Machine-learning estimates, not calculations

| Formula | Symmetry | System | Theory | Result |
|---|---|---|---|---|
| silicon | - | interstitial Co next to interstitial Co | ML-estimated HSE06 | binding energy for Co_i(+1) + Co_i(+1) → Co_i–Co_i(+2) -0.26 eV |
| monoclinic ZrO2 | - | nearest-neighbor pair of Ti in place of one Zr atom and a Na_Zr substitution | ML-predicted HSE06 | binding energy (positive if they attract) (Fermi level at the host's own trapped hole's level) 0.13 eV |
| SiGe, ordered as zinc blende (the real alloy is random) | - | Hf at a Ge site next to Sb on the Si site | estimated HSE06 | pair binding energy for a Fermi level at the valence band's top 0.24 eV |
| ferroelectric orthorhombic HfO2 | - | N on O's site next to Na on Hf's site | estimated HSE06 | binding energy (positive if they attract) (N_O(+5) + Na_Hf(-1) → N_O–Na_Hf(+4)) 3.79 eV |
| 4H-SiC | P63mc | Sn_Si substitutional defect directly beside a single N interstitial | estimated HSE06 | charge-conserving binding energy for Sn_Si(0) + N_i(+1) → Sn_Si–N_i(+1) -0.09 eV |
| wurtzite GaN | - | F on N's site next to interstitial Ga | ML-estimated HSE06 | binding energy (positive if they attract) (between neutral defects) 1.93 eV |
| beta-Si3N4 | - | Ca on Si's site next to Hf on Si's site | ML-HSE06 | complex binding energy with E_F at the valence band's top 0.47 eV |
| HfZrO4 | Pc | Al in place of one Zr atom next to Se on the O site, an ordered alloy | ML-HSE06 | binding energy (positive if they attract) (Al_Zr(-1) + Se_O(+2) → Al_Zr–Se_O(+1)) 1.81 eV |
| diamond-cubic Ge | Fd-3m | nearest-neighbor pair of a Ti atom occupying a Ge site and Te in place of one Ge atom | surrogate HSE06 | equilibrium binding energy at the conduction band's bottom 0.27 eV |
| α-Al2O3 | - | substitutional B on the Al site as a nearest neighbour of Zn occupying one Al site | surrogate HSE06 | binding energy (positive if they attract) (B_Al(-2) + Zn_Al(-1) → B_Al–Zn_Al(-3)) -0.38 eV |
| α-quartz SiO2 | P3221 | extra, interstitial F atom beside a Te_O substitution | ML-predicted HSE06 | binding energy of the +1 complex 3.58 eV |
| anatase TiO2 | I41/amd | first-neighbour pair formed by an interstitial C atom and an interstitial N atom | ML-predicted HSE06 | binding energy for all-neutral constituents 2.31 eV |